Values estimated by a neural network.

- Ca3MgCuO5 (P2_1/m, No. 11): ML-r2SCAN+U+rVV10 (remark: without LO-TO splitting) highest-frequency Γ mode without LO–TO splitting 608 cm⁻¹
- Ga3InO (Pm-3m): ML-r2SCAN (remark: without LO-TO splitting) highest-frequency Γ mode without LO–TO splitting 359 cm⁻¹
- Ge2SeS3 (P2/c): ML-r2SCAN+rVV10 (remark: without LO-TO splitting) highest-frequency Γ mode without LO–TO splitting 442 cm⁻¹
- SrTiO3 (strontium titanate) (P2_1/m, No. 11): ML-r2SCAN (remark: without LO-TO splitting) highest-frequency Γ mode without LO–TO splitting 834 cm⁻¹
- Y2WO6 (yttrium oxytungstate) (P4_2/mnm, No. 136): ML-r2SCAN (remark: without LO-TO splitting) highest-frequency Γ mode without LO–TO splitting 843 cm⁻¹
- Al3InTe5Mo4S8 (P1, No. 1): ML-r2SCAN (remark: without LO-TO splitting) highest-frequency Γ mode without LO–TO splitting 486 cm⁻¹
- InTaTeO5(TeO3) (P2/m, No. 10): ML-r2SCAN (remark: without LO-TO splitting) highest-frequency Γ mode without LO–TO splitting 852 cm⁻¹
- Pt3TaSe2S2 (Cmm2, No. 35): ML-r2SCAN (remark: without LO-TO splitting) highest-frequency Γ mode without LO–TO splitting 400 cm⁻¹